Estimates, from a fitted model

Columns: ML-estimated heat of formation [eV atom⁻¹]; ML-estimated melting point [kelvins]
thallium(III) bromide is -0.58 427
BrErS is -2.29 1582
Cr$_8$Se$_9$ is -0.69 1439
sodium bismuth fluoride is -2.61 919
Br$_6$HgK$_4$ is -1.62 722
F$_{24}$Mg$_3$Nb$_2$Se$_2$ is -2.82 598
HfCl$_{2.976}$I$_{0.124}$ is -1.92 802
As$_4$Cr$_2$Mg$_3$ is -0.55 1436
AsCd$_9$FeP$_9$Pr$_3$ is -0.59 1306
Rb2LiLaBr6 is -2.13 902
Cl$_4$Gd$_2$Se is -2.49 1136
K$_2$O$_6$Se$_3$ is -1.35 666
KBaBr3 is -2.38 966
Al3Cs4O16P3Si is -2.93 1365
In$_{1.72}$Sb$_{0.026}$As$_{0.234}$S$_3$ is -0.62 1124
Ga$_6$Mn (Cmcm) is -0.09 661
BrSi2 is -0.38 933
NdGe2Rh is -0.87 1659
CsS$_2$ is -0.86 718
F$_5$Pb$_2$Tl (P2$_1$/c) is -2.18 789
Cl$_9$FeI$_3$P$_3$ is -0.69 392
Ge$_3$Ni is -0.15 834
MnSiF2 is -2.22 1000
mercury monohydride is 0.18 349
H$_4$Mg$_2$O$_{15}$Se$_2$V$_2$ is -1.71 806
Cr2O is -1.09 1877
TmS3 is -1.51 1395
F$_{14}$Fe$_3$K$_5$ is -2.86 1012
AgPdO13 is -0.01 406
Eu$_2$Ge$_3$Si$_2$ is -0.55 1192
LuSn$_3$ is -0.46 1097
BrH$_2$Nd (R$\bar{3}$m) is -1.22 1191